Machine-learning estimates, not calculations

With estimated HSE06, we obtain for a nearest-neighbor pair of a H atom at an interstitial site and a Sn atom occupying a Ga site in crystalline InGaZnO4, with Ga and Zn ordered in rows a pair binding energy for a Fermi level at the valence band's top of -0.36 eV. Calculations on the nearest-neighbour pair of substitutional Ca on the In site and W on the In sublattice in bixbyite In2O3 (space group Ia-3) with ML-predicted HSE06 yield a neutral binding energy of 3.34 eV. Calculations on a nearest-neighbor pair of a H_i interstitial and As in place of one O atom in sapphire (Al2O3) with ML-estimated HSE06 yield a pair binding energy (As_O(0) + H_i(+1) → As_O–H_i(+1)) of 0.71 eV. Calculations on Mo on the Ga site next to a N atom occupying an O site in β-Ga2O3 with ML-predicted HSE06 yield a binding energy for E_F pinned at the conduction band's bottom of 0.08 eV. With surrogate HSE06, we obtain for N occupying one C site adjacent to P at a site normally held by C in 3C-SiC (space group F-43m) a stabilization energy of the pair in N_C(+1) + P_C(+1) → N_C–P_C(+2) of -0.44 eV. Calculations on the In_Hf-N_i pair in monoclinic HfO2 (space group P21/c) with ML-HSE06 yield an association energy for In_Hf(-1) + N_i(+1) → In_Hf–N_i(0) of 0.59 eV. With surrogate HSE06, we obtain for Hf on Zr's site next to W on Zr's site in monoclinic ZrO2 (space group P21/c) a binding energy with the Fermi level at mid-gap of 0.05 eV. Calculations on the 1NN complex of one Al atom in place of a host Sn atom with the F_i defect in rutile SnO2 with estimated HSE06 yield a defect-pair binding energy for Al_Sn(-1) + F_i(0) → Al_Sn–F_i(-1) of 0.59 eV. With ML-estimated HSE06, we obtain for the Cl_O-N_O pair in tetragonal GeO2 a binding energy for Cl_O(+1) + N_O(+5) → Cl_O–N_O(+6) of -1.09 eV. With estimated HSE06, we obtain for Ca on Ga's site next to interstitial K in wurtzite GaN (space group P63mc) a binding energy with pair and constituents neutral of 3.35 eV. Calculations on Al replacing a Si atom next to a Mo_Si substitution in diamond cubic Si (space group Fd-3m) with ML-HSE06 yield an equilibrium binding energy at the valence band's top of 1.26 eV. With ML-estimated HSE06, we obtain for the Te_Ge-K_i complex in alpha-Ge a charge-conserving binding energy for Te_Ge(+2) + K_i(+1) → Te_Ge–K_i(+3) of -0.5 eV. With estimated HSE06, we obtain for a complex of a Fe_Si substitution and Hf on the Si site in β-Si3N4 (space group P63/m) a binding energy (attraction positive) for Fe_Si(+1) + Hf_Si(0) → Fe_Si–Hf_Si(+1) of 0.27 eV. With estimated HSE06, we obtain for interstitial C as a nearest neighbour of Si on the C sublattice in cubic diamond (C) an energy gain upon Si_C(0) + C_i(-1) → Si_C–C_i(-1) of 2.11 eV. Calculations on O on La's site next to interstitial Mn in A-La2O3 with estimated HSE06 yield a binding energy in the neutral charge state of 3.73 eV. Calculations on the S_O substitutional defect and Ag occupying one La site side by side in rhombohedral perovskite LaAlO3 with ML-estimated HSE06 yield a binding energy (positive if they attract) (Fermi level at mid-gap) of 0.91 eV.